- BaCoN [Cmcm]: ML-r2SCAN bulk modulus 58 GPa